Neural-network predictions (not calculations)

[ML-r2SCAN] Cu3Ag (space group No. 139): interband ε2 (0.75 eV) = 3.7
[ML-r2SCAN] Ba3La4In2 (space group C2/m): interband ε2 (0.75 eV) = 44
[ML-r2SCAN] Hf2Al3Ge3Pt5Au2 (space group R3m): interband ε2 (0.75 eV) = 31
[ML-r2SCAN] Sc3In2Ga9 (space group No. 59): interband ε2 (0.75 eV) = 76
[ML-r2SCAN] LaTi2Cu (space group No. 99): interband ε2 (0.75 eV) = 63
[ML-r2SCAN] CaPd2 (space group No. 194): interband ε2 (0.75 eV) = 41
[ML-r2SCAN] Y4Mg4Ti7MnAl4 (space group No. 139): interband ε2 (0.75 eV) = 41
[ML-r2SCAN] Y2Pt6Al (space group No. 12): interband ε2 (0.75 eV) = 43
[ML-r2SCAN] TiB12 (space group No. 186): interband ε2 (0.75 eV) = 25
[ML-r2SCAN+rVV10] Ba3Ni2Bi4 (space group No. 12): interband ε2 (0.75 eV) = 21
[ML-r2SCAN] CaAg4Ge3 (space group P4/mmm): interband ε2 (0.75 eV) = 38
[ML-r2SCAN] SrCaMgTi (space group No. 216): interband ε2 (0.75 eV) = 44
[ML-r2SCAN] La3Co2Sn4 (space group No. 12): interband ε2 (0.75 eV) = 30
[ML-r2SCAN] NiCu2Zn5 (space group Pm-3m): interband ε2 (0.75 eV) = 18
[ML-r2SCAN] LaY2In3 (space group C2221): interband ε2 (0.75 eV) = 39
[ML-r2SCAN+rVV10] Sc6BiP2Se3 (space group No. 4): interband ε2 (0.75 eV) = 16
[ML-r2SCAN] Ca2LaNi4Al2 (space group No. 12): interband ε2 (0.75 eV) = 44
[ML-r2SCAN] SrPtCu2 (space group No. 160): interband ε2 (0.75 eV) = 21
[ML-r2SCAN] Ca3Mg2Ag2Au4 (space group No. 164): interband ε2 (0.75 eV) = 45
[ML-r2SCAN] Y6CoNi2 (space group Immm): interband ε2 (0.75 eV) = 42
[ML-r2SCAN] La8MgSc2Al2Ga2 (space group No. 123): interband ε2 (0.75 eV) = 48
[ML-r2SCAN] Ta5In24 (space group No. 217): interband ε2 (0.75 eV) = 52
[ML-r2SCAN] Ca2Ni2Zn (space group No. 71): interband ε2 (0.75 eV) = 28
[ML-r2SCAN] Ba2CuAl6 (space group No. 164): interband ε2 (0.75 eV) = 50
[ML-r2SCAN] La2Rh4PdSn3 (space group No. 115): interband ε2 (0.75 eV) = 48
[ML-r2SCAN] Ag5Pt4 (space group I4/mmm): interband ε2 (0.75 eV) = 47
[ML-r2SCAN] LaScCo4B4 (space group No. 123): interband ε2 (0.75 eV) = 33
[ML-r2SCAN] HfAg4 (space group No. 87): interband ε2 (0.75 eV) = 21
[ML-r2SCAN] Ce3Si4 (space group No. 71): interband ε2 (0.75 eV) = 39
[ML-r2SCAN] CsAgAl (space group No. 62): interband ε2 (0.75 eV) = 17
[ML-r2SCAN] Ca3Pt2Ge7 (space group No. 65): interband ε2 (0.75 eV) = 50
[ML-r2SCAN] ordered ZrSb0.5As0.5 (space group No. 194): interband ε2 (0.75 eV) = 41